Estimates for ideal, clean interfaces

ML-estimated r2SCAN+rVV10 gives BaSnF6(11-20) (R-3) with a HfS3(001) (P21/m) overlayer a work of separation of 0.26 J/m². ML-estimated r2SCAN+rVV10 gives Pd7Se2(001) (P21/c) with a Hf5Ge3(10-10) (P63/mcm) overlayer a work of separation of 4.15 J/m². ML-estimated r2SCAN+rVV10 predicts that La(100) (Fm-3m) with a CoGe2(111) (Cmce) overlayer has a work of separation of 2.94 J/m². ML-estimated r2SCAN+rVV10 predicts that K3P(10-10) (P63/mmc) with a Na(111) (Im-3m) overlayer (remark: this method failed a lab check: work of separation) has a work of separation of 0.42 J/m². ML-estimated r2SCAN+rVV10 predicts that Pm-3m FeNi3(100) on Pnnm NiSb2(110) has a work of separation of 3.15 J/m². ML-estimated r2SCAN+rVV10 predicts that Gd2BiO2(001) (I4/mmm) with a RhTe(10-10) (P63/mmc) overlayer has a work of separation of 2.29 J/m². ML-estimated r2SCAN+rVV10 predicts that a W(110)/TiAl-terminated antiperovskite-structured Ti3AlC(001) stack (remark: this method has passed no lab check, and failed one on pairs that react) has a work of separation of 4.16 J/m². ML-estimated r2SCAN+rVV10 gives Pm-3m HoRh(111) on Pm-3m ScAl3(111) a work of separation of 3.3 J/m². ML-estimated r2SCAN+rVV10 gives ErAs(100) (Fm-3m) with a BaMoO3(100) (Pm-3m) overlayer a work of separation of 2.5 J/m². ML-estimated r2SCAN+rVV10 predicts that ZrTe(11-20) (P-6m2) with a Ta2B(101) (I4/mcm) overlayer has a work of separation of 2.71 J/m². ML-estimated r2SCAN+rVV10 gives MnPt(101) (P4/mmm) with a CoSn2(101) (I4/mcm) overlayer a work of separation of 2.37 J/m². ML-estimated r2SCAN+rVV10 predicts that CaZnF4(101) (I41/a) with a RuB2(110) (Pmmn) overlayer (remark: this method failed a lab check: work of separation) has a work of separation of 1.42 J/m². ML-estimated r2SCAN+rVV10 gives Mo(100) (Im-3m) with a Ni3C(10-14) (R-3c) overlayer a work of separation of 5.06 J/m². ML-estimated r2SCAN+rVV10 gives SrTe(100) (Fm-3m) with a Ta4N5(001) (I4/m) overlayer (remark: this method failed a lab check: work of separation) a work of separation of 1.04 J/m². ML-estimated r2SCAN+rVV10 predicts that GeTe(100) (Fm-3m) with a ZrW2(100) (Fd-3m) overlayer (remark: this method failed a lab check: work of separation) has a work of separation of 3.32 J/m². ML-estimated r2SCAN+rVV10 gives InGaAs2(100) (P-4m2) [zincblende (110)] with a BaZnO2(01-12) (P3121) overlayer a work of separation of 1.18 J/m². ML-estimated r2SCAN+rVV10 gives I4/mmm In(101) on P4/nmm LaSF(101) (remark: this method failed a lab check: work of separation) a work of separation of 0.57 J/m². ML-estimated r2SCAN+rVV10 gives Pt6Si5(001) (P21/m) with a Sn(100) (I41/amd) overlayer a work of separation of 2.07 J/m². ML-estimated r2SCAN+rVV10 predicts that BaSiO3(001) (P212121) with a ScRh3(100) (Pm-3m) overlayer (remark: this method failed a lab check: work of separation) has a work of separation of 1.04 J/m². ML-estimated r2SCAN+rVV10 predicts that NbRu(101) (P4/mmm) with a CoSn(0001) (P6/mmm) overlayer has a work of separation of 4.72 J/m². ML-estimated r2SCAN+rVV10 gives Na3Sb(0001) (P63/mmc) with a BeF2(10-11) (P3121) overlayer a work of separation of 0.68 J/m². ML-estimated r2SCAN+rVV10 predicts that KHoS2(0001) (R-3m) with a Rh(111) (Fm-3m) overlayer (remark: this method failed a lab check: work of separation) has a work of separation of 0.44 J/m². ML-estimated r2SCAN+rVV10 gives CaZnF4(001) (I41/a) with an YIr2(110) (Fd-3m) overlayer (remark: this method failed a lab check: work of separation) a work of separation of 2.12 J/m². ML-estimated r2SCAN+rVV10 gives Pm-3m TmTl(100) on Fm-3m Cu(100) a work of separation of 3 J/m². ML-estimated r2SCAN+rVV10 gives R-3m KTbS2(10-14) on I-42d AgGaTe2(110) a work of separation of 0.44 J/m². ML-estimated r2SCAN+rVV10 gives ZnO(0001)A (P63mc) with a Sn(110) (I41/amd) overlayer (remark: this method failed a lab check: work of separation) a work of separation of 1.81 J/m². ML-estimated r2SCAN+rVV10 predicts that Bi2Ru2O7(110) (Fd-3m) with a Pd(111) (Fm-3m) overlayer has a work of separation of 2.05 J/m². ML-estimated r2SCAN+rVV10 predicts that TiO2(101) (I41/amd) with a Cu2SiS3(010) (Cc) overlayer has a work of separation of 1.29 J/m². ML-estimated r2SCAN+rVV10 predicts that Fm-3m LiBr(100) on Cmc21 SrBi2Ta2O9(100) has a work of separation of 0.78 J/m². ML-estimated r2SCAN+rVV10 gives ScSi(010) (Cmcm) with a TaIr3(110) (Pm-3m) overlayer a work of separation of 5.19 J/m². ML-estimated r2SCAN+rVV10 gives KDyS2(10-11) (R-3m) with a TiRu(111) (Pm-3m) overlayer (remark: this method failed a lab check: work of separation) a work of separation of 1.56 J/m². ML-estimated r2SCAN+rVV10 gives Ta(110) on TiSi2(111) (C49 structure) (remark: this method has passed no lab check, and failed one on pairs that react) a work of separation of 3.94 J/m².